ML-DFT (r2SCAN) predicts that the (10$\bar{1}$) facet of monoclinic SrCa$_{3}$Y$_{3}$Rh$_{6}$N in C2 has a work function of 2.76 eV.
ML-r²SCAN+rVV10 predicts that a rhombohedral Al$_{2}$O$_{3}$ (0001)/orthorhombic SrZnO$_{2}$ (001) junction (remark: this method failed a lab check) has a work of separation of 1.98 J/m².